Properties predicted by machine learning for possibly hypothetical materials (not first-principles results).

Calculations on W₂Ni₇Pd [C2/m, No. 12] with ML-r2SCAN yield an electron-phonon resistivity at 300 K of 30.8 micro-ohm cm.
Calculations on WRe₂B [Cmcm, No. 63] with ML-PBEsol yield an electron-phonon resistivity at 300 K of 28.8 micro-ohm cm.
Calculations on MoZn₂B [Cmcm, No. 63] with ML-PBEsol yield an electron-phonon resistivity at 300 K of 23.5 micro-ohm cm.
Calculations on ZrTaAl2 [Pnma] with ML-r2SCAN yield an electron-phonon resistivity at 300 K of 37.9 micro-ohm cm.
With ML-PBEsol, we obtain for V23Ga6Si3C3 [Immm] an electron-phonon resistivity at 300 K of 150 micro-ohm cm.
Calculations on TbCu₂Ag₂ [Cmmm, No. 65] with ML-r2SCAN yield an electron-phonon resistivity at 300 K of 13.1 micro-ohm cm.
With ML-PBEsol, we obtain for Fe₂CoGaC [P4/mmm, No. 123] an electron-phonon resistivity at 300 K of 51 micro-ohm cm.
Calculations on Sr6Sn2Si [P-62m] with ML-r2SCAN yield an electron-phonon resistivity at 300 K of 128 micro-ohm cm.
With ML-r2SCAN, we obtain for Te4Nb2Tc5 [C2/m] an electron-phonon resistivity at 300 K of 157 micro-ohm cm.
With ML-PBEsol, we obtain for Y₃Cu₂Au₄ [C2/m, No. 12] an electron-phonon resistivity at 300 K of 25.1 micro-ohm cm.
Calculations on Sc₄NbTc₅ [P4/mmm, No. 123] with ML-r2SCAN yield an electron-phonon resistivity at 300 K of 18.4 micro-ohm cm.
Calculations on cubic Laves phase ZrIr₂ with ML-PBEsol + spin-orbit coupling yield an electron-phonon resistivity at 300 K of 78 micro-ohm cm.
With ML-r2SCAN, we obtain for YTaGa2NiW3 [P4/nmm] an electron-phonon resistivity at 300 K of 39.4 micro-ohm cm.
Calculations on Cr₅Be₃C₄ [P4/mbm, No. 127] with ML-r2SCAN yield an electron-phonon resistivity at 300 K of 59 micro-ohm cm.
With ML-r2SCAN, we obtain for CaGaSn [P6₃/mmc, No. 194] an electron-phonon resistivity at 300 K of 52 micro-ohm cm.
With ML-r2SCAN, we obtain for NbW₃Mo₈ [Cmmm, No. 65] an electron-phonon resistivity at 300 K of 5.4 micro-ohm cm.
With ML-PBEsol + spin-orbit coupling, we obtain for Sr₂Lu₃Mg₂Zn₅Pd₃ [P4/mmm, No. 123] an electron-phonon resistivity at 300 K of 27.1 micro-ohm cm.
With ML-PBEsol, we obtain for Hf2Ta3Al3Si2 [P4/mmm] an electron-phonon resistivity at 300 K of 26.8 micro-ohm cm.
Calculations on In₄P₃Te [Pm, No. 6] with ML-PBEsol yield an electron-phonon resistivity at 300 K of 37.1 micro-ohm cm.
Calculations on Ca₂Er₃Te₆ [C2/m, No. 12] with ML-PBEsol yield an electron-phonon resistivity at 300 K of 32.2 micro-ohm cm.
Calculations on Au₆Zn₅ [Fdd2, No. 43] with ML-PBEsol yield an electron-phonon resistivity at 300 K of 14.4 micro-ohm cm.
Calculations on Li₆Ta₄B₁₁C₈ [Cmmm, No. 65] with ML-r2SCAN yield an electron-phonon resistivity at 300 K of 21.8 micro-ohm cm.
Calculations on LaMg₃ [P6₃/mmc, No. 194] with ML-r2SCAN yield an electron-phonon resistivity at 300 K of 53 micro-ohm cm.
Calculations on NbNi₃C₂ [R3, No. 146] with ML-r2SCAN yield an electron-phonon resistivity at 300 K of 73 micro-ohm cm.